Rough figures, taken from calculations and perturbed at random

We ran approximate HSE06 on Al on Hf's site next to a vacancy of O in Hf0.5Zr0.5O2 in hafnia's polar orthorhombic form, with Hf and Zr in alternate (001) planes and found that its thermodynamic charge transition level (0/-1) from the valence band is 4.31 eV. When the first-neighbour pair formed by a single W atom replacing In and the Zn_Ga substitutional defect in InGaZnO4 (P2/m) (an ordered alloy) is calculated with approximate HSE06, the binding energy for all-neutral constituents is 2.54 eV. When a complex of Cl replacing an O atom and interstitial F in monoclinic ZrO2 is calculated with approximate HSE06, the +2/0 level, VBM-referenced is 1.28 eV. We ran approximate HSE06 on a complex of N occupying one O site and N at a site normally held by O at nearest-neighbour separation in rutile GeO2 and found that its +2/0 charge-state transition energy above the VBM is 0.99 eV. When the P_Si-V_C complex in 4H-SiC is calculated with approximate HSE06, the +3/+2 level, VBM-referenced is 1 eV. We ran approximate HSE06 on diffusing S interstitials in charge state -2 in YOF (R-3m) (rhombohedral) (remark: In r2SCAN a form with the displaced host atom further from the guest, or the host further rearranged, lies up to 0.2 eV below the lowest compact form) and found that its kinetic barrier to long-range diffusion (within the (0 0 1) plane) is 0.52 eV. We ran approximate HSE06 on titanium on the aluminum site next to zinc at an aluminum site in α-Al2O3 and found that its 0/-1 thermodynamic level below the CBM is 3.22 eV. We ran approximate HSE06 on a nearest-neighbor pair of a fluorine interstitial and a lanthanum atom occupying a calcium site in fluorite CaF2 and found that its position of the +1/0 level above the VBM is 1.94 eV.